ML-HSE06 + SOC gives the In0.0625Al0.9375As/In0.875Al0.125As0.125P0.875 heterojunction, strained to In0.9375Ga0.0625As (110) (remark: this method failed a lab check) a CBO (In0.875Al0.125As0.125P0.875 relative to In0.0625Al0.9375As) of -0.43 eV.
ML-HSE06 + SOC gives the In0.5Ga0.5P/In0.5Al0.25Ga0.25As heterojunction, strained to InP (001) (remark: this method failed a lab check) a CBO (In0.5Al0.25Ga0.25As relative to In0.5Ga0.5P) of -0.25 eV.
ML-HSE06 + SOC gives the GaAs0.3125Sb0.6875/In0.125Ga0.875As heterojunction, strained to InP (001) (remark: this method failed a lab check) a CBO (In0.125Ga0.875As relative to GaAs0.3125Sb0.6875) of -0.45 eV.
ML-HSE06 + SOC predicts that the Al0.5Ga0.5As0.625P0.375/Al0.5625Ga0.4375As heterojunction, strained to InP (001) (remark: this method failed a lab check) has a CBO (Al0.5625Ga0.4375As relative to Al0.5Ga0.5As0.625P0.375) of 0.17 eV.
ML-HSE06 + SOC predicts that the In0.6875Al0.3125As/Al0.3125Ga0.6875As0.625Sb0.375 heterojunction, strained to In0.6875Ga0.3125As (001) (remark: this method failed a lab check) has a CBO (Al0.3125Ga0.6875As0.625Sb0.375 relative to In0.6875Al0.3125As) of 0.35 eV.
ML-HSE06 + SOC gives the In0.0625Al0.8125Ga0.125As0.9375Sb0.0625/Al0.5625Ga0.4375As0.375Sb0.625 heterojunction, strained to InP (001) (remark: this method failed a lab check) a CBO (Al0.5625Ga0.4375As0.375Sb0.625 relative to In0.0625Al0.8125Ga0.125As0.9375Sb0.0625) of 0.34 eV.
ML-HSE06 + SOC predicts that the AlAs0.25Sb0.75/In0.25Al0.75Sb heterojunction, strained to GaAs (110) (remark: this method failed a lab check) has a CBO (In0.25Al0.75Sb relative to AlAs0.25Sb0.75) of -0.04 eV.
ML-HSE06 + SOC predicts that the Si0.1875Ge0.8125/Si0.90625Sn0.09375 heterojunction, strained to Si0.75Ge0.25 (001) (remark: this method failed a lab check) has a CBO (Si0.90625Sn0.09375 relative to Si0.1875Ge0.8125) of -0.33 eV.